ML-r²SCAN gives Sr2PdCa3 (Pmm2, orthorhombic) a 66 component of the elastic stiffness tensor in Voigt notation of 10.4 GPa. ML-r2SCAN+rVV10 and r2SCAN predicts that Ba2Sc9Ag7Te7Se12 (P2_1/c, monoclinic) has a Frohlich constant for electrons of 1.44. ML-r²SCAN predicts that ScPtIn5 (P4/mmm, tetragonal) has a N(EF) of 0.391 per eV per atom. ML-r²SCAN predicts that Ta2Nb4In3C3 (C2/c, monoclinic) has a cell volume per atom of 15.8 Å³ per atom. ML-r²SCAN gives Sc2BeAl2Zn8Fe (Cmcm) a CIELAB lightness of 80.7. ML-r2SCAN+rVV10 with HSE06 band edges gives a Bi-site vacancy in BiInS3 (Ama2, orthorhombic) (optimal growth conditions for forming the defect) (remark: further charges may be stable) a ΔEf(q = -1) with the Fermi energy at the VBM of 2.84 eV. ML-r²SCAN predicts that W2MoNiB3 (Cmcm, orthorhombic) has a 44 component of the elastic stiffness tensor in Voigt notation of 220.4 GPa. ML-r2SCAN with HSE06's shift gives amorphous 76.5Al2O3-19.6B2O3-3.9MgO (mol%) (remark: a learned potential made the glass; this method failed a lab check) a real part of the refractive index at 633 nm of 1.641. ML-r²SCAN gives GeTa2O6 (C2/c, monoclinic) an energy spacing of the two uppermost valence bands of 0.574 eV. ML-r²SCAN predicts that Ti5NbPd4 (P4/mmm) has a reflectivity at 633 nm of 58.0 %. ML-r2SCAN+rVV10 shifted to the HSE06 gap gives Ge4H8AgNO4Se2 (P2_1/c, monoclinic) a long-wavelength index of refraction of 2.06. ML-r²SCAN predicts that Sr2SiSb4 (I-42d, tetragonal) has a reflectivity at 450 nm of 41.5 %.